Within ML-r²SCAN, hexagonal Co6SiP2 (#189) is found to have a bulk modulus K of 226 GPa. hexagonal ZnNi7 (#187) was studied in ML-r²SCAN, where its bulk modulus K equals 201 GPa. tetragonal TaV2Pt8 (#139) was studied in ML-r²SCAN, where its bulk modulus K equals 256 GPa. Within ML-r²SCAN, cubic Nd2Sc2Ga12Rh (#229) is found to have a bulk modulus K of 86 GPa. Within ML-r²SCAN, triclinic BaMg2Be6Ga3N9 (#1) is found to have a bulk modulus K of 165 GPa. Within ML-r²SCAN, tetragonal Ba3Sr2Ta2BiN5 (#123) is found to have a bulk modulus K of 62 GPa. La3Cu2Au (Fd-3m) was studied in ML-r²SCAN, where its bulk modulus K equals 56 GPa. monoclinic SrCaNb2O7 (#10) was studied in ML-r²SCAN, where its bulk modulus K equals 130 GPa. Within ML-r²SCAN, monoclinic Ca3GaAl3 (#12) is found to have a bulk modulus K of 43.8 GPa. monoclinic SrSc3Te6 (#6) was studied in ML-r²SCAN, where its bulk modulus K equals 35.2 GPa. hexagonal Y6VSb2 (#189) was studied in ML-r²SCAN+rVV10, where its bulk modulus K equals 61 GPa. rhombohedral Hf7B10Zn2 (#166) was studied in ML-r²SCAN, where its bulk modulus K equals 195 GPa. Within ML-r²SCAN, orthorhombic Ga2K6BeSi3 (#65) is found to have a bulk modulus K of 18.7 GPa. Within ML-r²SCAN+rVV10, hexagonal La2Ni5TeSe12 (#194) is found to have a bulk modulus K of 61 GPa. rhombohedral Ba2SrCdInPS4 (#160) was studied in ML-r²SCAN, where its bulk modulus K equals 48.2 GPa. Within ML-r²SCAN, orthorhombic HfTi3B2 (#25) is found to have a bulk modulus K of 157 GPa. rhombohedral SrIn2ZrN4 (#160) was studied in ML-r²SCAN, where its bulk modulus K equals 148 GPa. Within ML-r²SCAN+rVV10, orthorhombic BaNdAgTe3 (#63) is found to have a bulk modulus K of 37.1 GPa. rhombohedral NIr4Ga2Al (#166) was studied in ML-r²SCAN, where its bulk modulus K equals 260 GPa. Within ML-r²SCAN+rVV10, orthorhombic Y2ZrSe5 (#62) is found to have a bulk modulus K of 80 GPa. Within ML-r²SCAN+U, monoclinic FeSbPO6 (#4) is found to have a bulk modulus K of 104 GPa. Li3InGa2S6 (I-4) was studied in ML-r²SCAN+rVV10, where its bulk modulus K equals 44.6 GPa. BiInSe3 (R3m) was studied in ML-r²SCAN, where its bulk modulus K equals 26.5 GPa. Within ML-r²SCAN, Ca6LaY6ScAg4 (C2/m) is found to have a bulk modulus K of 33.0 GPa.